ML estimates for real and hypothetical materials.

MgCoTeO<sub>4</sub> (Imma, orthorhombic) by ML-r2SCAN meta-GGA => largest atomic magnetic moment 2.48 Bohr magnetons
Cu<sub>4</sub>Fe<sub>2</sub>O<sub>5</sub> (Pc, monoclinic) by ML-r²SCANh => largest atomic magnetic moment 3.67 Bohr magnetons